README: all listed values are machine-learned estimates of what the stated method would give and should not be cited as calculations or measurements. Some random noise has been added.

The table lists the estimated DFT-HSE06 interstitial detachment energy (cost of moving the added interstitial far from the cluster, all species neutral) for an interstitial chlorine atom held at a vacancy decorated with four Si on adjacent substitutional sites in α-Ge as 2.60 eV.
With estimated DFT-HSE06, the interstitial detachment energy (cost of moving the added interstitial far from the cluster, all species neutral) for the defect in Ge made by adding the oxygen interstitial to a monovacancy with one Ga substituted in its first shell is 2.1 eV.
Estimated DFT-HSE06 binding energy E_b (neutral defects, positive means attraction) for the (W_i–Co_Ge) defect complex in diamond-cubic germanium (Fd-3m, cubic): 2.87 eV.
The bulk-to-interface transfer energy (dopant energy at the best interface site minus that in the semiconductor) for an extra vanadium atom between lattice sites at the interface between Cr (bcc) and Ge (111) (remark: an idealized interface), according to estimated DFT-r2SCAN, is about -2.97 eV.
